At the ML model of a learned potential level, melt-quenched amorphous silicon aluminum lanthanum oxide (Al/(Si+Al+La) = 0.36, La/(Si+Al+La) = 0.08) shows a density of 2.74 g/cm³. At the ML-r2SCAN+rVV10 level, melt-quenched amorphous zinc tin aluminum gallium oxide (Sn/(Zn+Sn+Al+Ga) = 0.34, Al/(Zn+Sn+Al+Ga) = 0.24, Ga/(Zn+Sn+Al+Ga) = 0.05) (remark: a learned potential made the glass) shows a formation energy of -2.06 eV/atom. At the ML-r2SCAN+rVV10 level, melt-quenched amorphous silicon zirconium oxide (Si0.65Zr0.35O2) (remark: a learned potential made the glass) shows a density of 3.21 g/cm³. According to ML-HSE06, H(O) in BaGa2Ge2O8 in P2_1/c, no. 14 (remark: further charges may be stable) has a transition level above valence band (0/-1) of 4.00 eV.